Properties predicted by machine learning for possibly hypothetical materials.

a (10$\bar{1}$1)-oriented hexagonal Ag2 As2 S2 Sc1 surface [P6$_{3}$/mmc] was studied in ML-DFT (r2SCAN), where its work function Φ equals 5.05 eV. Within ML-DFT-PBEsol, a (001)-oriented monoclinic Hf6 N5 Tl2 Y4 surface [C2/m] is found to have a work function Φ of 3.44 eV.